Estimates, from a fitted model

Table. ML-estimated formation enthalpy [eV/atom].
Li4Ho3Pa3SnSe16 -1.57
Li2ThF6 -3.89
Rb6PuTi2Cl18 -2.13
U2MnO3 -2.82
U3Mn4Sn2 -0.23
ThRu5 -0.09
Al4Pu [Imma] -0.35
Na4UPt5 -0.44